1. GeO2–CaO glass (59 mol% GeO2, 41 mol% CaO): ML-DFT-r2SCAN (remark: a learned potential made the glass) static relative permittivity 10.0